# Machine-learning estimates for known or invented materials

crystal  space group  functional  energy of the lowest-lying plasmon [eV]
Ga6RuAu  Pm-3, No. 200  ML-DFT (r2SCAN)  14.8